formula; theory; remark; result
In0.625Ga0.375As0.125P0.875/AlSb on In0.125Al0.875Sb(001); ML-HSE06+SOC; this method failed a lab check; barrier height for electrons going from In0.625Ga0.375As0.125P0.875 to AlSb 1.2 eV
junction between Ge0.78125Si0.21875 and Ge0.3125Si0.6875 grown on In0.375Al0.625As(001); ML-HSE06+SOC; this method failed a lab check; barrier height for electrons going from Si0.21875Ge0.78125 to Si0.6875Ge0.3125 -0.4 eV